Neural-network predictions for materials that may not exist

We ran ML-r2SCAN with HSE06 band edges on ZrNi3 deposited on Si(110) (remark: this method failed a lab check) and found that its electron injection barrier is 0.44 eV. We ran ML-r2SCAN with HSE06 band edges on Ti3Sb deposited on BeTe(001) (remark: this method failed a lab check) and found that its electron injection barrier is 1.67 eV. When Pt3In deposited on diamond(111) is calculated with ML-r2SCAN with HSE06 band edges (remark: this method failed a lab check), the electron injection barrier is 4.26 eV. We ran ML-r2SCAN with HSE06 band edges on LaSe deposited on Si(001), with interfacial Ti (remark: this method failed a lab check) and found that its electron injection barrier is 0.46 eV. We ran ML-r2SCAN with HSE06 band edges on ScZn on Ge(111) (remark: this method failed a lab check) and found that its electron injection barrier is 0.34 eV. We ran ML-r2SCAN with HSE06 band edges on TaNi2 on Si(001) (remark: this method failed a lab check) and found that its electron injection barrier is 0.53 eV. When PdSn4 deposited on GaSb(001) is calculated with ML-r2SCAN with HSE06 band edges (remark: this method failed a lab check), the electron injection barrier is 0.40 eV. When Nb3Os deposited on c-BN(001) is calculated with ML-r2SCAN with HSE06 band edges (remark: this method failed a lab check), the electron injection barrier is 3.39 eV. When MgIn deposited on GaN(000-1) is calculated with ML-r2SCAN with HSE06 band edges (remark: this method failed a lab check), the electron injection barrier is 0.40 eV. When Nb3Au deposited on GaN(000-1) is calculated with ML-r2SCAN with HSE06 band edges (remark: this method failed a lab check), the electron injection barrier is 0.91 eV. We ran ML-r2SCAN with HSE06 band edges on V2C deposited on AlN(10-10) (remark: this method failed a lab check) and found that its electron injection barrier is 2.42 eV. We ran ML-r2SCAN with HSE06 band edges on YNi deposited on InP(001) (remark: this method failed a lab check) and found that its electron injection barrier is 0.07 eV. We ran ML-r2SCAN with HSE06 band edges on ZrNi2Si2 deposited on CdSe(10-10) (remark: this method failed a lab check) and found that its electron injection barrier is -0.10 eV. When NiP3 deposited on InGaAs2(001) is calculated with ML-r2SCAN with HSE06 band edges (remark: this method failed a lab check), the electron injection barrier is -0.07 eV. We ran ML-r2SCAN with HSE06 band edges on RhO2 on Cd2SeTe(110) (remark: this method failed a lab check) and found that its electron injection barrier is 0.46 eV. We ran ML-r2SCAN with HSE06 band edges on Nb3Ga2 on InGaP2(001) (remark: this method failed a lab check) and found that its electron injection barrier is 0.77 eV. We ran ML-r2SCAN with HSE06 band edges on Ti5Ge3 deposited on Ga2AsP(110) (remark: this method failed a lab check) and found that its electron injection barrier is 0.92 eV. When Ta2Ni deposited on ZnTe(001) is calculated with ML-r2SCAN with HSE06 band edges (remark: this method failed a lab check), the electron injection barrier is 1.48 eV. We ran ML-r2SCAN with HSE06 band edges on HfW2 deposited on InGaP2(110) (remark: this method failed a lab check) and found that its electron injection barrier is 0.74 eV. When InP3 on AlN(000-1) is calculated with ML-r2SCAN with HSE06 band edges (remark: this method failed a lab check), the electron injection barrier is 2.09 eV. We ran ML-r2SCAN with HSE06 band edges on Os deposited on ZnO(10-10) (remark: this method failed a lab check) and found that its electron injection barrier is 0.26 eV. We ran ML-r2SCAN with HSE06 band edges on Hf5Si3 on Si(110), with segregated Er (remark: this method failed a lab check; 4f levels left out) and found that its electron injection barrier is 0.31 eV. We ran ML-r2SCAN with HSE06 band edges on EuSi2 on Si(110), with segregated H (remark: this method failed a lab check) and found that its electron injection barrier is 0.58 eV. When Sc3FeC4 deposited on 4H-SiC(000-1) is calculated with ML-r2SCAN with HSE06 band edges (remark: this method failed a lab check), the electron injection barrier is 1.28 eV.